compound, method, shortest distance across the interface [Å]
fcc Au(110)/tetragonal FeGa3(001), ML-r2SCAN+rVV10, 2.49
trigonal BeF2(10-11)/half-Heusler TmNiSb(100), ML-r2SCAN+rVV10, 2.03
"anti-ThCr2Si2-type Gd2BiO2(101)/perovskite CaSnO3(001), coincidence cell 2", ML-r2SCAN+rVV10, 2.09
"P63/mmc WS2(0001) on I41md NbP(001), fit 2", ML-r2SCAN+rVV10, 2.50
P4/mmm MnPt(110) on R-3m NiBr2(0001), ML-r2SCAN+rVV10, 2.79
antifluorite Rh2P(100)/cubic IrP3(100), ML-r2SCAN+rVV10, 2.26
cubic Ca(100)/tetragonal NbAs(103), ML-r2SCAN+rVV10, 2.76
fluorite-type DyH2(111)/WC-type ZrTe(10-10), ML-r2SCAN+rVV10, 2.98
"fluorite-type DyH2(111)/tetragonal ZnF2(100), coincidence cell 4", ML-r2SCAN+rVV10, 2.04
hexagonal ScB2(10-11)/cubic TiCoSb(110), ML-r2SCAN+rVV10, 2.07
P-62m CaAgP(10-10) on C2/m AlNbO4(001), ML-r2SCAN+rVV10, 2.26
Fm-3m CaS(100) on C2/m Ga2O3(100), ML-r2SCAN+rVV10, 2.54
orthorhombic CaZrO3(001)/rhombohedral Ba2BiSbO6(11-20), ML-r2SCAN+rVV10, 2.07
Immm Na2PtO2(001) on P42/mnm MgF2(100), ML-r2SCAN+rVV10, 2.23
cubic KMgF3(100)/cubic V3Ge(110), ML-r2SCAN+rVV10, 2.04
tetragonal BaHfN2(001)/trigonal BaMg2P2(0001), ML-r2SCAN+rVV10, 2.09
"cubic PbTe(110)/cubic TaN(100), coincidence cell 2", ML-r2SCAN+rVV10, 2.87
orthorhombic LaOS(201)/cubic Si(100), ML-r2SCAN+rVV10, 1.65
SiO2(001) [P4_32_12]/cubic ZnS(110), ML-r2SCAN+rVV10, 1.84
P21 HfZrO4(001) [ferroelectric hafnia (100)] on P2/c LuTaO4(010), ML-r2SCAN+rVV10, 2.17
"Pm-3m LaPd3(111) on Fm-3m Al(111), fit 2", ML-r2SCAN+rVV10, 2.46
Pnma LaScO3(111) on Pm-3m LaZn(110), ML-r2SCAN+rVV10, 2.24
SiO2(100) [P4_32_12]/tetragonal Hf3Te2(001), ML-r2SCAN+rVV10, 2.32
tetragonal FeF2(101)/rhombohedral LaAlO3(0001), ML-r2SCAN+rVV10, 1.96